Rough figures, taken from calculations and perturbed at random.

Within the approximate HSE06 with spin–orbit coupling approximation, the segregation energy from the bulk for the Sb-doped a-Ti<sub>0.50</sub>(Si,Ge)0.50/Si<sub>0.5</sub>Ge<sub>0.5</sub> interface (sample 17, dopant on Si site 3 of the film, next to 3 Ti, 1 Ge and 2 Si) takes the value about -1.25 eV.
The approximate HSE06 with spin–orbit coupling prediction for the segregation energy from the bulk of B for Si in plane 1 (site 3, with 2 Ti, 1 Ge and 2 Si as neighbours) at a contact of amorphous Ti0.50(Si,Ge)0.50 on Si0.5Ge0.5, sample 16 is about -0.54 eV.
The segregation energy from the bulk obtained with approximate r2SCAN (Ansatz, on VASP's structure) for the P-on-Si defect in atomic layer 3 (site 1, next to 4 Si atoms) of the Si/amorphous Pt<sub>0.50</sub>Si<sub>0.50</sub> junction, sample 3 is -0.84 eV.
Next is As for Si in plane 5 (site 1, with 4 Si as neighbours) at a contact of amorphous Ti0.50Si0.50 on Si, sample 11, where approximate r2SCAN (VASP, unrelaxed, k points: 8) puts the segregation energy from the bulk at about -0.3 eV.
For a system consisting of substitutional Sn on Si site 5 (8 Ti and 1 Si neighbors) in the film of the amorphous Ti<sub>0.62</sub>Si<sub>0.38</sub>/Si contact (sample 2), the approximate r2SCAN (VASP, relaxed, spin orbit: False) segregation energy from the bulk is 0.8 eV.
Q: What is the approximate HSE06 (VASP, unrelaxed) segregation energy from the bulk for a-Ti<sub>0.33</sub>(Si,Ge)0.67/Si<sub>0.5</sub>Ge<sub>0.5</sub> interface model 2 with P_Ge in plane 4 (site 4, first shell of 1 Ge and 3 Si)? A: about -0.45 eV.
Q: What is the approximate r2SCAN (VASP, relaxed) segregation energy from the bulk for C for Si in the film (site 3, with 3 Ni and 2 Si as neighbours) at a contact of amorphous Ni0.50Si0.50 on Si, sample 3? A: 0.9 eV.
Next is Se-doped a-Ti<sub>0.33</sub>(Si,Ge)0.67/Si<sub>0.5</sub>Ge<sub>0.5</sub> contact sample 4 (dopant on Si site 1, plane 2, coordination: 1 Ge + 3 Si), where approximate HSE06 with spin–orbit coupling puts the segregation energy from the bulk at about -1.18 eV.
If you need the segregation energy from the bulk for the S-on-Si defect in atomic layer 1 (site 1, next to 4 Si atoms) of the Si/amorphous Ti<sub>0.33</sub>Si<sub>0.67</sub> junction, sample 2, approximate r2SCAN (VASP, unrelaxed) gives about -0.84 eV.
Property: segregation energy from the bulk; system: the As-on-Si defect in atomic layer 3 (site 3, next to 4 Si atoms) of the Si/amorphous Y<sub>0.33</sub>Si<sub>0.67</sub> junction, sample 4; approximate r2SCAN (VASP, relaxed) value: -0.45 eV.
Entry for Sb for Si in plane 2 (site 1, with 3 Ge and 1 Si as neighbours) at a contact of amorphous Ti0.50(Si,Ge)0.50 on Si0.5Ge0.5, wide sample 1: approximate HSE06 with spin–orbit coupling segregation energy from the bulk = -0.94 eV.
For the segregation energy from the bulk for Se for Si in the film (site 1, with 2 Ti and 2 Si as neighbours) at a contact of amorphous Ti0.50Si0.50 on Si, wide sample 9, the approximate HSE06 (Ansatz, unrelaxed) value is -2.19 eV.
Modelling the Sb dopant occupying Si site 4 in plane 2 of an amorphous Co<sub>0.50</sub>Si<sub>0.50</sub> contact to Si (1 Co and 4 Si nearest neighbors, sample 2) with approximate r2SCAN (VASP, relaxed), one finds that the segregation energy from the bulk is -0.72 eV.
In this work, the segregation energy from the bulk for the P-on-Ge defect in atomic layer 2 (site 2, next to 4 Ge atoms) of the Ge/amorphous Ti<sub>0.50</sub>Ge<sub>0.50</sub> junction, sample 1 at the approximate HSE06 (Ansatz, unrelaxed) level is -0.4 eV.
Method: approximate HSE06 with spin–orbit coupling; property: segregation energy from the bulk; structure: B-doped a-Ti<sub>0.50</sub>(Si,Ge)0.50/Si<sub>0.5</sub>Ge<sub>0.5</sub> contact sample 6 (dopant on Si site 1, plane 3, coordination: 2 Ge + 2 Si); value: about -0.4 eV.
If you need the segregation energy from the bulk for the P-on-Si defect in atomic layer 3 (site 4, next to 4 Si atoms) of the Si/amorphous Ti<sub>0.50</sub>Si<sub>0.50</sub> junction, sample 15, approximate HSE06 with spin–orbit coupling gives about -0.62 eV.
